{"compound": "Al alloyed with As (T = 800 K)", "method": "ML-r²SCAN", "free energy of solute segregation to grain boundaries [eV]": -0.46}
{"compound": "Ta alloyed with Fe (T = 600 K)", "method": "ML-r²SCAN", "free energy of solute segregation to grain boundaries [eV]": -0.92}
{"compound": "Pt in Ir at 650 K", "method": "ML-r²SCAN", "free energy of solute segregation to grain boundaries [eV]": -0.32}
{"compound": "Al alloyed with B (T = 900 K)", "method": "ML-r²SCAN", "free energy of solute segregation to grain boundaries [eV]": -0.75}
{"compound": "Ag alloyed with Cr (T = 550 K)", "method": "ML-r²SCAN", "free energy of solute segregation to grain boundaries [eV]": -0.04}
{"compound": "Al alloyed with Y (T = 550 K)", "method": "ML-r²SCAN", "free energy of solute segregation to grain boundaries [eV]": -0.93}
{"compound": "Al alloyed with Ru (T = 400 K)", "method": "ML-r²SCAN", "free energy of solute segregation to grain boundaries [eV]": -0.49}
{"compound": "Cu alloyed with Ti (T = 750 K)", "method": "ML-r²SCAN", "free energy of solute segregation to grain boundaries [eV]": -0.43}
{"compound": "Co alloyed with K (T = 800 K)", "method": "ML-r²SCAN", "free energy of solute segregation to grain boundaries [eV]": -1.85}
{"compound": "Pd alloyed with Pb (T = 500 K)", "method": "ML-r²SCAN", "free energy of solute segregation to grain boundaries [eV]": -0.35}
{"compound": "Al alloyed with N (T = 400 K)", "method": "ML-r²SCAN", "free energy of solute segregation to grain boundaries [eV]": -0.41}
{"compound": "Zr in Au at 600 K", "method": "ML-r²SCAN", "free energy of solute segregation to grain boundaries [eV]": -0.20}